# Neural-network predictions for known or invented materials (not calculations)

Calculations on a largely disordered PbLa electrode on a-Al2O3 with ML-r2SCAN (remark: a learned potential made the glass; this method failed a lab check) yield an effective work function of 3.3 eV. With ML-r²SCAN+rVV10, we obtain for cubic TiCoSb(110)/cubic PbTe(110), coincidence cell 2 (remark: this method failed a lab check) a work of separation of 1.7 J/m². With an ML model of a dielectric-dependent hybrid + spin-orbit coupling, we obtain for the β-Al0.5In0.25Ga1.25O3/β-AlGaO3 heterojunction, (010) orientation, at the in-plane lattice constant of β-Al0.75Ga1.25O3 (remark: this method failed a lab check) a hole barrier from the first layer into the second of 0.1 eV. With ML-r2SCAN, we obtain for the tetragonal Rh2TiIn(110) surface (I4/mmm, No. 139) a surface energy of 2.0 J/m2. Calculations on orthorhombic HfNi3 (Pmc2_1, No. 26) with ML-r2SCAN yield an estimated band gap of 0.0 eV. With ML-HSE06, we obtain for monoclinic C12H10N4 (P2_1/c, No. 14) an estimated band gap of 3.7 eV. With ML-r²SCAN+rVV10, we obtain for α-Ge3N4(10-10)/monoclinic Ni5Ge3(001) (remark: this method failed a lab check) a work of separation of 2.6 J/m². With ML-r²SCAN+rVV10, we obtain for Zr0.54Al0.4Ta0.06O1.83 glass (remark: a learned potential made the glass) a formation energy of -3.5 eV/atom.